ML-r²SCAN+rVV10 predicts that Li1 S1 Si1(0001) surface in No. 166 has an ionization potential (IP) of 3.36 eV.
ML-r²SCAN gives Co2 Fr2 Mg1 O7 Ti1(20$\bar{2}$5) surface in No. 160 an ionization potential (IP) of 3.12 eV.
ML-r²SCAN gives Cs3 H7 Mg1 Sr1(130) surface in No. 20 an ionization potential (IP) of 3.63 eV.
ML-r²SCAN+U predicts that La2 Ni1 O6 Zn1(10$\bar{1}$) surface in No. 12 has an ionization potential (IP) of 6.08 eV.
ML-r²SCAN gives the (001) surface of Li5MgZnAs3 in Cm an ionization potential (IP) of 3.48 eV.
ML-r²SCAN+rVV10 predicts that Cl4 Cs1 Hg1 Rb1(100) surface in No. 11 has an ionization potential (IP) of 6.30 eV.
ML-r²SCAN predicts that Ba1 In1 O6 W1 Y1(01$\bar{1}$8) surface in No. 160 has an ionization potential (IP) of 4.33 eV.
ML-r²SCAN+rVV10 gives the (110) surface of Mg2SnTe3 in Cmc21 an ionization potential (IP) of 5.42 eV.
ML-r²SCAN+rVV10 predicts that Ca1 Cl4 Mg1(010) surface in No. 36 has an ionization potential (IP) of 8.09 eV.
ML-PBEsol predicts that Ag2 Cd2 Fe1 Nb3 O12(010) surface in No. 9 has an ionization potential (IP) of 5.66 eV.
ML-r²SCAN gives Hf5 N10 Ta2(101) surface in No. 12 an ionization potential (IP) of 5.25 eV.
ML-r²SCAN gives Cs2 O12 Te3 Ti1(0001) surface in No. 166 an ionization potential (IP) of 4.71 eV.
ML-r²SCAN+U predicts that In1 La1 O3(10$\bar{1}$0) surface in No. 194 has an ionization potential (IP) of 5.48 eV.
ML-r²SCAN gives B2 Ca1 S4(011) surface in No. 66 an ionization potential (IP) of 6.42 eV.
ML-r²SCAN gives Hg2 Na4 O3(111) surface in No. 12 an ionization potential (IP) of 3.98 eV.
ML-r²SCAN+U predicts that Ba4 Co1 O5(001) surface in No. 87 has an ionization potential (IP) of 2.95 eV.
ML-r²SCAN+rVV10 predicts that I6 Sb1 Y1(11$\bar{2}$0) surface in No. 146 has an ionization potential (IP) of 6.47 eV.
ML-r²SCAN+rVV10 predicts that C1 S2 Tl2($\bar{1}$24) surface in No. 2 has an ionization potential (IP) of 4.74 eV.
ML-r²SCAN gives Ag1 Hf1 S4 Y1(100) surface in No. 91 an ionization potential (IP) of 5.77 eV.
ML-r²SCAN predicts that the (010) surface of BaSr3Ca2Cu3O9 in P-1 has an ionization potential (IP) of 3.28 eV.
ML-r²SCAN predicts that the (112) surface of Mg2NiTe2 in I-42d has an ionization potential (IP) of 4.23 eV.
ML-r²SCAN gives Ca1 Cu3 O12 Si4(100) surface in No. 204 an ionization potential (IP) of 5.41 eV.
ML-r²SCAN predicts that Be1 Br6 Pt1(100) surface in No. 2 has an ionization potential (IP) of 6.99 eV.
ML-r²SCAN+rVV10 predicts that Be4 Hg1 I10(110) surface in No. 229 has an ionization potential (IP) of 6.41 eV.